Output of a DFT surrogate for materials that may not exist (not calculations):

Sc3CoSi3 (space group C2/m) was studied in ML-r²SCAN, where its plasma frequency equals 1.9 eV.
Sc6Mn4Bi13Pd17 (space group C2) was studied in ML-r²SCAN, where its plasma frequency equals 2.6 eV.
Within ML-r²SCAN, Mg6Zr3NbIn15 (space group I4/mmm) is found to have a plasma frequency of 3.8 eV.
Within ML-r2SCAN+rVV10, Hg3In4S (space group Cmmm) is found to have a plasma frequency of 5.4 eV.